Machine-learning estimates, not calculations

{"formula": "Pm-3m ScPt(111)/Fd-3m dititanium carbide (111)", "xc": "ML-r²SCAN+rVV10", "W_sep [J/m2]": 3.8}
{"formula": "P-3m1 SrZn2P2(0001)/I41/amd calcium chromate (101)", "xc": "ML-r²SCAN+rVV10", "W_sep [J/m2]": 0.67}
{"formula": "P63/mmc Sm(0001) on Fd-3m LaRu2(111)", "xc": "ML-r²SCAN+rVV10", "W_sep [J/m2]": 2.49}
{"formula": "Ag(111) on Y2SiO5(001) (X2 oxyorthosilicate structure)", "xc": "ML-r²SCAN+rVV10", "remark": "this method failed a lab check: a work of adhesion's change between two substrates", "W_sep [J/m2]": 0.74}
{"formula": "P6/mmm BaAg5(0001)/P6322 barium aluminate (10-10)", "xc": "ML-r²SCAN+rVV10", "remark": "this method failed a lab check: work of separation", "W_sep [J/m2]": 1.64}
{"formula": "Fm-3m ceria(111)/R-3m Ba2NF(0001)", "xc": "ML-r²SCAN+rVV10", "W_sep [J/m2]": 1.25}
{"formula": "film of indium(101) on Sn-terminated orthorhombic perovskite-structured calcium stannate (010)", "xc": "ML-r²SCAN+rVV10", "remark": "this method failed a lab check: a work of adhesion's change between two substrates", "W_sep [J/m2]": 1.13}
{"formula": "P21/c Ba2Bi2O5(100)/Pnma germanium selenide (100)", "xc": "ML-r²SCAN+rVV10", "W_sep [J/m2]": 0.54}